{"compound": "P", "space_group": "Cmce", "system": "dilute-limit Ir incorporation", "method": "ML-r²SCAN+rVV10", "dissolution energy from the elemental solute [eV]": 0.59}
{"compound": "BiPO₄", "space_group": "Cmc2₁", "system": "(110) slab, from the bulk band edges", "method": "ML-hybrid DFT (HSE06)", "ionization potential (IP) [eV]": 7.43}
{"compound": "MgMoO4", "space_group": "C2/c", "method": "ML-r²SCAN+U and HSE06", "total (electronic + ionic) dielectric constant": 10.5}
{"compound": "AgNbO₃/KNbO₃ heterostructure (substrate: GdScO₃(001))", "method": "an ML model of a dielectric-dependent hybrid + spin-orbit coupling", "remark": "this method failed a lab check", "barrier height for electrons going from AgNbO₃ to KNbO₃ [eV]": -0.02}
{"compound": "amorphous gallium-arsenic-tellurium-sulfur (17 at.% Ga, 26 at.% As, 16 at.% Te and 41 at.% S)", "method": "ML-r²SCAN+D3", "remark": "a learned potential made the glass", "per-atom formation energy [eV per atom]": -0.25}
{"compound": "LiMnSi₂O₆", "space_group": "P1̄", "method": "ML-r²SCAN+U", "shear modulus G [GPa]": 61}
{"compound": "KTaO3/La0.5Y0.5Al0.5Sc0.5O3 on SrTiO3(001)", "method": "an ML model of a dielectric-dependent hybrid + spin-orbit coupling", "remark": "this method failed a lab check", "barrier height for electrons going from KTaO₃ to La₀.₅Y₀.₅Al₀.₅Sc₀.₅O₃ [eV]": 2.95}
{"compound": "Y₃In₂Ga₃O₁₂", "space_group": "Ia3̄d", "method": "ML-r²SCANh", "ε∞": 3.71}